crystal, symmetry, functional, static dielectric constant ε0
zinc-blende AgBr, -, ML-r2SCAN and r2SCAN+rVV10, 5.94
C₁₃H₁₁NO, "P1̄, no. 2", ML-DFT-r2SCAN, 3.98
C₅H₆N₂OS, "P2₁/c, no. 14", ML-DFT-r2SCAN, 4.38
K2Fe2O3, P21/c, "ML-r2SCAN+U, with HSE06's ε∞", 9.7
Cu2ZnSiSe2S2, C2, ML-DFT-r2SCAN, 9.8
CdSe₃O₈, "Ia3̄, no. 206", ML-DFT-HSE06, 9.3
Sb₂SiS₆, "P1̄, no. 2", ML-r2SCAN and r2SCAN+rVV10, 19.2
GeV₂MoO₁₀, "I4/mmm, no. 139", ML-r2SCAN and HSE06, 32.2
SrLaAgTe2S, Cmcm, ML-r2SCAN and r2SCAN+rVV10, 15.6
Ba₂Ag₂TeSe₂, "P1̄, no. 2", ML-DFT-r2SCAN, 14.6
Mg5TeSe3S, R-3m, ML-DFT-r2SCAN, 17.1
Ge(ZrO3)2, P21/c, ML-r2SCANh, 17.6
ZnPO₃, "Cmcm, no. 63", ML-PBEsol+U, 9.0
BaCaY₂Bi₂O₁₀, "C2/m, no. 12", ML-DFT-r2SCAN, 19.6
NaCl-type NaH, -, ML-DFT-r2SCAN, 7.4
RbLi₂Zr₂TlBr₁₂, "I4̄2m, no. 121", ML-DFT-HSE06, 10.2